Surrogate-model predictions

At the ML-predicted HSE06 level, Mg on Hf's site next to P on Hf's site in monoclinic HfO2 [P21/c] (remark: shallow levels aren't counted) shows a (3-/5-) transition level above the valence band of 5.51 eV.
At the ML-predicted r2SCAN level, Ga interstitial migration in θ-Al2O3 (charge state -1) shows a migration barrier of 0.41 eV.
According to estimated r2SCAN, Ta interstitial migration in diamond-cubic Si (charge state -1) has a migration barrier of 2.22 eV.
According to ML-predicted HSE06, the Re_Si–Fe_i pair in 3C-SiC [F-43m, No. 216] has a pair binding energy (Re_Si^{•} + Fe_i^{•} -> (Re_Si-Fe_i)^{••}, positive = bound) of 0.11 eV.
According to ML-predicted HSE06, vacancy-assisted diffusion of substitutional As on O sites in monoclinic ZrO2 (charge state +1) has a migration barrier of 2.63 eV.
According to surrogate HSE06, the Al_Ga–Br_N pair in wurtzite GaN has a pair binding energy (E_F = E_v + E_g/2, positive = bound) of 0 eV.